Machine-learning estimates for real and hypothetical materials (not calculations):

## glassy La0.62Nb0.38Ox
ML-r²SCAN+rVV10 results
remark: a learned potential made the glass
E_form: -3.5 eV atom⁻¹

## glassy S0.48As0.37Si0.15
an ML model of a learned potential results
specific mass: 2.7 g/cm³

## glassy silicon yttrium magnesium oxynitride (Si0.4Y0.34Mg0.26O1.411N0.106)
an ML model of a learned potential results
specific mass: 3.7 g/cm³

## glassy Zn0.56In0.34Zr0.1Ox
ML-r²SCAN+rVV10 results
remark: a learned potential made the glass
gravimetric density: 6.1 g/cm³

## monoclinic K5NaGe2O7 in P2_1/c
ML-r²SCAN results
CBM effective mass: 0.5 m0

## monoclinic NiCl2·4H2O in P2_1/c
ML-r²SCAN+U results
enthalpy of formation: -1.1 eV atom⁻¹

## Mg3Ti/a-HfO2 gate stack
ML-r²SCAN results
remark: a learned potential made the glass
work of separation W_sep without relaxation: 2.0 J/m^2

## hexagonal ruthenium in P6_3/mmc, isolated P solute atom
ML-r²SCAN results
enthalpy of solution from the pure element: 0.1 eV